Estimated by a model fitted to DFT

According to estimated r2SCAN+rVV10, P4/mbm Mo3B2(100) on F-43m YNiBi(110) (remark: this method failed a lab check: work of separation) has a work of separation of 3 J/m².
According to estimated r2SCAN+rVV10, Al(110) deposited on NbP(001) has a work of separation of 3.3 J/m².
According to estimated r2SCAN+rVV10, Yb(111) deposited on Zr(0001) has a work of separation of 2.3 J/m².
At the estimated r2SCAN+rVV10 level, Fd-3m MgCu2(110) on Pa-3 MgTe2(110) (remark: this method failed a lab check: work of separation) shows a work of separation of 1.9 J/m².
At the estimated r2SCAN+rVV10 level, FePt(001) deposited on TaNi₂(112) shows a work of separation of 5 J/m².
According to estimated r2SCAN+rVV10, TmAu(100) deposited on K₃As(0001) (remark: this method failed a lab check: work of separation) has a work of separation of 0.9 J/m².
According to estimated r2SCAN+rVV10, Au(110) deposited on Hf₂Te(001) has a work of separation of 1.7 J/m².
According to estimated r2SCAN+rVV10, SrMg₂N₂(0001) deposited on BeSe(111)A has a work of separation of 2.1 J/m².
At the estimated r2SCAN+rVV10 level, NbAs(101) deposited on SrO₂(001) (remark: this method failed a lab check: work of separation) shows a work of separation of 1.9 J/m².
According to estimated r2SCAN+rVV10, Fddd Ag2SO4(011) on P-3m1 MgO2H2(0001) has a work of separation of 0.6 J/m².
At the estimated r2SCAN+rVV10 level, Pb(110) deposited on MgPd(110) shows a work of separation of 1.6 J/m².
According to estimated r2SCAN+rVV10, Li(100) deposited on Lu₂Sn₂O₇(110) (remark: this method failed a lab check: work of separation) has a work of separation of 2.3 J/m².
According to estimated r2SCAN+rVV10, HgPo(110) deposited on Ba₂TiO₄(101̄) (remark: this method failed a lab check: work of separation) has a work of separation of 0.8 J/m².
According to estimated r2SCAN+rVV10, IrGe(011) deposited on Nb₄N₅(100) has a work of separation of 1.9 J/m².
According to estimated r2SCAN+rVV10, ScRh₃(111) deposited on ZrS₂(0001) (remark: this method failed a lab check: work of separation) has a work of separation of 1.8 J/m².
At the estimated r2SCAN+rVV10 level, NbP(103) deposited on NbGe₂(101̄0) shows a work of separation of 2.5 J/m².
According to estimated r2SCAN+rVV10, Cu(110) deposited on TaGe₂(101̄1) has a work of separation of 2.9 J/m².
At the estimated r2SCAN+rVV10 level, TaSi₂(0001) deposited on YH₂(111) shows a work of separation of 2.4 J/m².
At the estimated r2SCAN+rVV10 level, NaLuS₂(0001) deposited on Na₂S(111) shows a work of separation of 0.7 J/m².
At the estimated r2SCAN+rVV10 level, Ag₃AsS₃(112̄0) deposited on AlSb(100) shows a work of separation of 1.3 J/m².
According to estimated r2SCAN+rVV10, TaC(100) deposited on Na₄OI₂(001) (remark: this method failed a lab check: work of separation) has a work of separation of 0.4 J/m².
At the estimated r2SCAN+rVV10 level, P4/mmm CoPt(100) on P63/mmc Ti2AlC(0001) shows a work of separation of 5.2 J/m².
According to estimated r2SCAN+rVV10, V-terminated cubic perovskite-type SrVO₃(001) covered by Li(110) (remark: this method has passed no lab check, and failed one on pairs that react) has a work of separation of 2.2 J/m².
At the estimated r2SCAN+rVV10 level, TiCoSb(110) deposited on Sr₂PdO₃(001) shows a work of separation of 1.3 J/m².